Estimates for ideal, clean interfaces

* Fm-3m Co2FeAl(110) on Fm-3m Ag(111): ML-estimated r2SCAN+rVV10 work of separation 2.82 J/m²